Surrogate-model predictions:

We ran ML-r2SCAN+rVV10 on Sr3Ge3Bi2Se8 in R32 and found that its bulk elastic modulus is 41.2 GPa. We ran ML-r2SCAN+rVV10 on bilayer YCl3 (remark: this method failed a lab check) and found that its W_sep is 0.149 J m-2.